Surrogate-model predictions

{"formula": "VH2 (110)/CdSnP2 (110)", "xc": "ML-predicted r2SCAN+rVV10", "remark": "this method failed a lab check: work of separation", "work of separation [J/m^2]": 1.7}
{"formula": "CuSe2 (010)/LiCl (100)", "xc": "ML-predicted r2SCAN+rVV10", "remark": "this method failed a lab check: work of separation", "work of separation [J/m^2]": 0.22}